# A fitted model's guesses for known or invented materials (not simulated directly)

With ML-r2SCAN+rVV10, we obtain for a (20-25) slab of La3Y3MgS8 (R-3m, no. 166) a WF of 2.52 eV.
With ML-r2SCAN, we obtain for the (001) surface of MgCoIn4 (Pmma) a WF of 3.94 eV.
Calculations on a (22-1) slab of Mn8Nb3Al4Pd3 (C2/m, no. 12) with ML-r2SCAN yield a WF of 4.39 eV.
Calculations on a (001) slab of Te6Sb5 (C2/m, no. 12) with ML-PBEsol yield a WF of 4.39 eV.